These notes report only estimates from a machine-learned model of what the named methods would give, not calculations or measurements. Some random noise has been added.

System: a vacancy decorated with one In and one Ga on adjacent substitutional sites in germanium (remark: all defects neutral); functional: ML-HSE06; overall binding energy: 1.91 eV.
Question: For a vacancy whose nearest neighbours include two P and two Si in germanium, what is the total association energy (energy released when the vacancy and all dopants come together, all species neutral) in ML-HSE06? Answer: about 2.7 eV.
When one Re atom in place of a host Ge atom as a nearest neighbour of Sb substituting for Ge in SiGe is treated with ML-HSE06, the binding energy (separated minus paired, all defects neutral) is about 1.3 eV.
Within the ML-HSE06 approximation, the neutral-state binding energy for a single H interstitial next to Sr on the Ge sublattice in SiGe, ordered as zinc blende (the real alloy is random) takes the value 2.57 eV.
The pairing energy (isolated neutral defects minus neutral pair, positive if bound) that ML-HSE06 assigns to SiGe (F-43m) containing the Ag interstitial and one Pd atom in place of a host Ge atom as nearest neighbours is 1.65 eV.
For the Na interstitial attached to a dopant-vacancy complex of composition Te4V in Ge (Fd-3m), the interstitial detachment energy (cost of moving the added interstitial far from the cluster, all species neutral) expected from ML-HSE06 is 1.1 eV.
Modelling the Au_i defect and the Na_Si substitutional defect side by side in Si (Fd-3m) (remark: all defects neutral) with ML-HSE06, one finds that the defect-defect binding energy is 3.3 eV.
This section concerns an interstitial Co atom next to Fe occupying one Si site in SiGe, ordered as zinc blende (the real alloy is random), whose pair dissociation energy (energy needed to split the neutral pair into isolated neutral defects) in ML-HSE06 is 1.3 eV.
Modelling the first-neighbour pair formed by one H atom in an interstitial position and the Br_Si substitutional defect in silicon (remark: all defects neutral) with ML-HSE06, one finds that the binding energy is 1.6 eV.
The predicted defect-defect binding energy for a complex of substitutional B on the Ge site and a single Na interstitial at nearest-neighbour separation in Ge (remark: all defects neutral), using ML-HSE06, is 0.8 eV.
If you need the cumulative binding energy for a vacancy decorated with two S and two Ga on adjacent substitutional sites in Si (Fd-3m) (remark: all defects neutral), ML-HSE06 gives about 8.00 eV.
The ML-HSE06 functional places the total neutral-cluster binding energy for a cluster of one In and two Sb substituted next to a vacancy in Si at 4.8 eV.
When substitutional Ca in the first coordination shell of a substitutional Cu atom in silicon (remark: all defects neutral) is treated with ML-HSE06, the pairwise binding energy is 2.22 eV.
For reference, the ML-HSE06 pair binding energy (energy of the isolated neutral defects minus that of the neutral pair) for substitutional O as a nearest neighbour of Bi substituting for Ge in germanium is 1.70 eV.
The ML-HSE06 number for the neutral-pair binding energy (positive when the pair is more stable than its separate neutral parts) of a complex of Sn substituting for Si and Sc on the Si sublattice at nearest-neighbour separation in silicon is 0.33 eV.
The sequential binding energy (energy with which the preformed neutral cluster holds one further neutral interstitial) obtained with ML-HSE06 for Si (Fd-3m) containing an extra Co atom between lattice sites attached to a monovacancy with one C substituted in its first shell is 4.18 eV.
If you need the binding energy of the added interstitial for silicon containing one Na atom in an interstitial position attached to the vacancy-dopant cluster PV (remark: all defects neutral), ML-HSE06 gives about 2.38 eV.
